Estimated by a model fitted to DFT

Arsenic substituting for strontium adjacent to vanadium in an interstitial position in tetragonal TiSrO₃ (space group I4/mcm, no. 140) was studied in surrogate HSE06 (remark: shallow levels aren't counted), where its transition level below conduction band (+6/+4) equals 2.15 eV.